LaY3Ni4 (space group P4/mmm) / ML-r2SCAN meta-GGA / reflectance dip wavelength: 545 nm
Pd3Ni4Al2Mn6 (space group #139) / ML-r2SCAN meta-GGA / reflectance dip wavelength: 531 nm